These calculated values have been blurred a little, so none is exact.

Our approximate r²SCAN+rVV10 with HSE06 band edges estimate of the E<sub>v</sub>(HfSiO<sub>4</sub>) - E<sub>v</sub>(MgO<sub>2</sub>H<sub>2</sub>) for the HfSiO<sub>4</sub> (101)/MgO<sub>2</sub>H<sub>2</sub> (0001) heterojunction is 0.92 eV.
In the approximate HSE description of bismuth occupying the arsenic site at the boundary between the Al<sub>0.5</sub>Ga<sub>0.5</sub>As layer and the underlying GaAs(001) (sheet concentration of 1.56×10¹⁴ atoms/cm²), the impurity segregation energy (interface minus bulk GaAs) is about 0.02 eV.
Here the 3D migration barrier for interstitial Ge diffusion in diamond-cubic carbon (Fd-3m, No. 227, net charge 0, unpaired electrons: 2) (remark: If the spin changes on the way, to 0 unpaired electrons, the barrier in r2SCAN could be as low as 7.22 eV, or lower if opposite spins part; If the spin changes on the way, to 0 unpaired electrons, the barrier in HSE06 could be as low as 7.20 eV, or lower if opposite spins part) is given by approximate r²SCAN as 7.81 eV.
For a system consisting of interstitial Sn diffusion in zinc-blende ZnSe (F-43m, No. 216, net charge 0), the approximate HSE 3D migration barrier is 0.40 eV.
In approximate HSE06+SOC, the E<sub>c</sub>(Si<sub>0.25</sub>Ge<sub>0.75</sub>) - E<sub>c</sub>(Si<sub>0.59375</sub>Ge<sub>0.40625</sub>) associated with the Si<sub>1−x</sub>Ge<sub>x</sub> (x = 0.40625)–Si<sub>1−x</sub>Ge<sub>x</sub> (x = 0.75) heterointerface on a (001) Si substrate is about 0.23 eV.
The E<sub>c</sub>(AlAs<sub>0.6875</sub>P<sub>0.3125</sub>) - E<sub>c</sub>(In<sub>0.0625</sub>Al<sub>0.9375</sub>P) obtained with approximate HSE06+SOC for the In<sub>x</sub>Al<sub>1−x</sub>P (x = 0.0625)–AlAs<sub>1−x</sub>P<sub>x</sub> (x = 0.3125) heterointerface on a (001) GaAs substrate is about -0.12 eV.
Our approximate r²SCAN+rVV10 with HSE06 band edges estimate of the E<sub>v</sub>(BaCu<sub>4</sub>S<sub>3</sub>) - E<sub>v</sub>(InSe) for the BaCu<sub>4</sub>S<sub>3</sub> (010)/InSe (0001) [P-6m2] heterojunction is 0.86 eV.
The approximate HSE prediction for the binding energy E<sub>b</sub> (energy released on pairing) for neutral defects of the N-Mg pair (N<sub>B</sub>–Mg<sub>B</sub>) in hexagonal boron nitride is 1.42 eV.
With the approximate r²SCAN functional, the highest TS energy among impurity hops for vacancy-mediated O diffusion on the N sublattice in WC-type tantalum nitride (P-6m2, No. 187) works out to 2.87 eV.
With approximate r²SCAN+rVV10 with HSE06 band edges, the E<sub>v</sub>(HfO<sub>2</sub>) - E<sub>v</sub>(WS<sub>2</sub>) for the cubic HfO<sub>2</sub> (111)/WS<sub>2</sub> (0001) heterojunction is -2.33 eV.
[approximate r²SCAN+rVV10] The energy per unit area to separate the interface into unrelaxed slabs for MoSSe monolayer (Se side down) contacted by Pd (111) is 0.71 J/m2.
For the E<sub>v</sub>(Si<sub>0.6875</sub>Ge<sub>0.3125</sub>) - E<sub>v</sub>(Ge<sub>0.96875</sub>Sn<sub>0.03125</sub>) for the Si<sub>1−x</sub>Ge<sub>x</sub> (x = 0.3125)–Ge<sub>1−x</sub>Sn<sub>x</sub> (x = 0.03125) heterointerface on a (001) Si<sub>0.0625</sub>Ge<sub>0.9375</sub> substrate, the approximate HSE06+SOC value is about -0.52 eV.
Next is the vacancy-vacancy pair (V<sub>Ti</sub>–V<sub>O</sub>) in rutile titanium dioxide (P4<sub>2</sub>/mnm, No. 136) (remark: sensitive to the host's soft mode; the host may rearrange around v_O–v_Ti(0); the host may rearrange around v_Ti(0)), where approximate HSE puts the binding energy E<sub>b</sub> (energy released on pairing) for neutral defects at 4.73 eV.
With approximate r²SCAN, the partition energy in Si<sub>0.75</sub>Ge<sub>0.25</sub> relative to Si for Ga incorporated on Ge or Si sites at the boundary between the Si<sub>0.75</sub>Ge<sub>0.25</sub> layer and the underlying Si(110) (sheet concentration of 1.19×10¹⁴ atoms/cm²) (remark: the alloy is an ordered stand-in) is -0.08 eV.
In the case of the Be-Al pair (Be<sub>Ga</sub>–Al<sub>Ga</sub>) in wurtzite gallium nitride, the binding energy E<sub>b</sub> (energy released on pairing) for E<sub>F</sub> at the CBM from approximate HSE is -0.2 eV.
If you need the binding energy E<sub>b</sub> (energy released on pairing) for neutral defects for the O-Cd pair (O<sub>P</sub>–Cd<sub>In</sub>) in ZB indium phosphide, approximate HSE gives 2.56 eV.
For reference, the approximate r²SCAN+rVV10 with HSE06 band edges E<sub>v</sub>(NdSF) - E<sub>v</sub>(ZnPdF<sub>6</sub>) for P4/nmm NdSF(001) on R-3 ZnPdF6(11-20) (remark: 4f levels left out) is 2.68 eV.
For the E<sub>m</sub> in the (0 0 1) plane for interstitial Ge diffusion in bulk 2H-molybdenum disulfide (P6<sub>3</sub>/mmc, No. 194, doubly positive) (remark: r2SCAN's barrier changed by -0.16 eV from the smaller supercell to the larger, so it may not be converged in the cell's size), the approximate HSE value is about 1.3 eV.
